Surrogate-model predictions

Calculations on Ge on Ga's site next to Zn on Ga's site in β-Ga2O3 with ML-predicted HSE06 yield a binding energy (positive if they attract) (Ge_Ga(+1) + Zn_Ga(-1) → Ge_Ga–Zn_Ga(0)) of 0.52 eV.
Calculations on Y on Hf's site next to interstitial Cu in polar orthorhombic HfO2 with estimated HSE06 yield a binding energy (positive if they attract) (Y_Hf(-1) + Cu_i(-3) → Y_Hf–Cu_i(-4)) of 0 eV.
With ML-HSE06, we obtain for B on Ge's site next to Br on Ge's site in zinc-blende SiGe (F-43m) (an ordered alloy) a binding energy associated with B_Ge(-1) + Br_Ge(+2) → B_Ge–Br_Ge(+1) of 0.53 eV.
Calculations on the In_Ga-V_N pair in wurtzite GaN with ML-HSE06 yield a binding energy (positive if they attract) (In_Ga(0) + v_N(+1) → In_Ga–v_N(+1)) of 0.57 eV.
With ML-estimated HSE06, we obtain for an interstitial Fe atom immediately neighbouring In on the Ge sublattice in diamond-cubic Ge a neutral binding energy of 0.93 eV.
With ML-estimated HSE06, we obtain for the Fe_In-V_Ga complex in In0.5Ga0.5As, with In and Ga in alternate (001) planes (the real alloy is mostly random) an equilibrium binding energy at the conduction band's bottom of -0.18 eV.
Calculations on a single La atom replacing Ga directly beside a single La atom replacing Ga in zinc-blende GaAs with ML-predicted HSE06 yield a reaction energy gain for La_Ga(0) + La_Ga(0) → La_Ga–La_Ga(0) of -0.07 eV.
Calculations on W at a site normally held by Mo immediately neighbouring substitutional Ca on the Mo site in 2H-MoS2 (P63/mmc) with ML-predicted HSE06 yield a binding energy for E_F pinned at mid-gap of -0.04 eV.
With ML-estimated HSE06, we obtain for N on the O sublattice and In occupying one Si site side by side in Si2N2O (Cmc21) an equilibrium binding energy at the valence band's top of 1.91 eV.
Calculations on the nearest-neighbour pair of one Cr atom in an interstitial position and Lu substituting for Zn in InGaZnO4 (P2/m) (an ordered alloy) with ML-HSE06 yield an energy released by the reaction Lu_Zn(+1) + Cr_i(0) → Lu_Zn–Cr_i(+1) of 0.27 eV.
With ML-HSE06, we obtain for the Lu_Zr-C_i pair in monoclinic ZrO2 a binding energy of the pair in charge state +3 of 1.15 eV.
With surrogate HSE06, we obtain for the first-neighbour pair formed by the O vacancy and the Te-on-O substitution in theta-Al2O3 (C2/m) a binding energy (positive if they attract) (Te_O(+2) + v_O(+2) → Te_O–v_O(+4)) of -0.64 eV.